Rough figures, taken from calculations and perturbed at random.

Within approximate r2SCAN, the energy to transfer the dopant from the Si₀.₇₅Ge₀.₂₅ interior to the interface for boron occupying germanium or silicon sites at the interface of silicon grown on (001)-oriented Si₀.₇₅Ge₀.₂₅ (0.83×10¹⁴ cm⁻²) (remark: the alloy is an ordered stand-in) comes to about 0.0 eV.
The approximate HSE06 prediction for the energy to transfer the dopant from the Si₀.₂₅Ge₀.₇₅ interior to the interface of Ge on (001)-oriented Si₀.₂₅Ge₀.₇₅ with P occupying Ge or Si lattice sites at the interface (1.59×10¹⁴ cm⁻²) (remark: the alloy is an ordered stand-in) is -0.04 eV.
The approximate r2SCAN value of the energy to transfer the dopant from the In₀.₅Al₀.₅P interior to the interface for an interfacial Sc impurity occupying the Al, Ga or In site in the In₀.₅Al₀.₅P-on-In₀.₅Ga₀.₅P(001) heterostructure (1.55×10¹⁴ cm⁻²) is about -0.04 eV.
If you need the energy to transfer the dopant from the In₀.₂₅Ga₀.₇₅N interior to the interface for Al substituting for Ga or In at the In₀.₂₅Ga₀.₇₅N/GaN(0001) interface (2.85×10¹⁴ cm⁻²), approximate r2SCAN gives about -0.03 eV.
For the Si₀.₅Ge₀.₅/Si(110) heterostructure with an interfacial Ge or Si atom replaced by Se (1.19×10¹⁴ cm⁻²) (remark: the alloy is an ordered stand-in), the impurity energy at the interface relative to the Si interior expected from approximate r2SCAN is -0.02 eV.
In this work, the energy to transfer the dopant from the Si₀.₅Ge₀.₅ interior to the interface for the Si₀.₅Ge₀.₅/Si(111) heterostructure with an interfacial Ge or Si atom replaced by Al (0.65×10¹⁴ cm⁻²) (remark: the alloy is an ordered stand-in) at the approximate r2SCAN level is about 0.07 eV.
The short answer is that the approximate HSE06 energy to transfer the dopant from the GaAs interior to the interface for Sc substituting for Ga or In at the In₀.₅Ga₀.₅P/GaAs(001) interface (1.56×10¹⁴ cm⁻²) is -0.4 eV.
If approximate HSE06 is used for substitutional N on the As site at the AlAs/GaAs(001) interface (1.56×10¹⁴ cm⁻²), the resulting energy to transfer the dopant from the GaAs interior to the interface is about -1.22 eV.
The value we adopt for the approximate HSE06 impurity energy at the interface relative to the Si interior of lead occupying Ge or Si lattice sites at the interface of germanium on (111)-oriented silicon (1.95×10¹⁴ cm⁻²) is -0.11 eV.
Here the impurity energy at the interface relative to the Si interior for the Si₀.₅Ge₀.₅/Si(111) interface containing Cu interstitials (1.95×10¹⁴ cm⁻²) (remark: another sort of site lies lower; the alloy is an ordered stand-in) is given by approximate HSE06 as about 0.0 eV.
The energy to transfer the dopant from the GaAs interior to the interface for substitutional Se on the As site at the Al₀.₅Ga₀.₅As/GaAs(001) interface (1.56×10¹⁴ cm⁻²), according to approximate r2SCAN, is -0.1 eV.
Entry for Se in place of Ge or Si at the interface of Si0.5Ge0.5 on Si(110) (1.19×10¹⁴ per cm²) (remark: the alloy is an ordered stand-in): approximate r2SCAN impurity energy at the interface relative to the Si interior = about -0.1 eV.
Next is Cd substituting for Ga or In at the In₀.₅Ga₀.₅P/GaAs(001) interface (1.56×10¹⁴ cm⁻²), where approximate HSE06 puts the energy to transfer the dopant from the GaAs interior to the interface at -0.02 eV.
If you need the energy to transfer the dopant from the Si₀.₅Ge₀.₅ interior to the interface for Be in place of Ge or Si at the interface of Si0.5Ge0.5 on Si(001) (1.69×10¹⁴ per cm²) (remark: the alloy is an ordered stand-in), approximate HSE06 gives about 0.09 eV.
Applied to Pb in place of Ge or Si at the interface of Si0.5Ge0.5 on Ge(001) (1.55×10¹⁴ per cm²) (remark: the alloy is an ordered stand-in), approximate HSE06 gives the energy to transfer the dopant from the Si₀.₅Ge₀.₅ interior to the interface as about -0.1 eV.
The short answer is that the approximate HSE06 energy to transfer the dopant from the Si₀.₂₅Ge₀.₇₅ interior to the interface for Ge on (001)-oriented Si₀.₂₅Ge₀.₇₅ with P occupying Ge or Si lattice sites at the interface (1.59×10¹⁴ cm⁻²) (remark: the alloy is an ordered stand-in) is 0.06 eV.
Estimated impurity energy at the interface relative to the Ge interior for tellurium occupying Ge or Si lattice sites at the interface of germanium on (001)-oriented silicon (1.69×10¹⁴ cm⁻²) (approximate r2SCAN): about -0.19 eV.
Going by approximate r2SCAN, the energy to transfer the dopant from the Al₀.₂₅Ga₀.₇₅As interior to the interface for B substituting for Al or Ga at the Al₀.₂₅Ga₀.₇₅As/GaAs(001) interface (0.78×10¹⁴ cm⁻²) should be about -0.06 eV.
